Machine-learning estimates, not calculations

compound; symmetry; system; functional; remark; result
4H-SiC; P63mc; B_C-In_C complex; surrogate HSE06; shallow levels aren't counted; transition level above valence band (-1/-2) 2.37 eV
wurtzite GaN; P63mc; Zn occupying one Ga site paired with one Cd atom in place of a host Ga atom at nearest-neighbour distance; surrogate HSE06; shallow levels aren't counted; thermodynamic 0/-1 level above the valence band 0.43 eV
monoclinic Ga2O3; -; extra, interstitial Co atom paired with an O_i interstitial; surrogate HSE06; shallow levels aren't counted; transition level for 0/-1 relative to the VBM 3.33 eV
monoclinic ZrO2; -; W replacing a Zr atom beside Ca in place of one Zr atom; ML-HSE06; shallow levels aren't counted; +2/0 ionization level above the VBM 0.88 eV
InGaZnO4; P2/m; Zr substituting for In next to N substituting for O, an ordered alloy; estimated HSE06; shallow levels aren't counted; +6/+5 level, VBM-referenced 0.25 eV
monoclinic HfO2; -; Re_Hf-Be_i pair; ML-predicted HSE06; shallow levels aren't counted; +1/0 thermodynamic level below the CBM 1.61 eV
α-Al2O3; -; Ca_Al-Sb_Al complex; ML-HSE06; -; complex binding energy, Ca_Al(-1) + Sb_Al(+2) → Ca_Al–Sb_Al(+1) 1.12 eV
sinoite (Si2N2O); -; Fe on Si's site next to S on O's site; surrogate HSE06; shallow levels aren't counted; transition level above valence band (+2/+1) 0.49 eV